Crystal & Symmetry & System & Functional & Remark & (0/-1) CTL above the VBM [eV] \\
\hline
RbH2Cl3O9 & P1 & H vacancy & ML-r2SCAN with HSE06 band edges & further charges may be stable & 2.5 \\
Ag7TaSe6 & Pc, monoclinic & vacancy on the silver sublattice (V_Ag) & ML-r2SCAN with HSE06 band edges & further charges may be stable & 0.0 \\
Ba3W2O9 & R-3c, rhombohedral & vanadium at the tungsten position & ML-hybrid DFT (HSE06) & further charges may be stable & 1.3 \\
Ca2P2S6 & P21/c, monoclinic & nitrogen at the sulfur position (N_S) & ML-r2SCAN with HSE06 band edges & further charges may be stable & 1.1 \\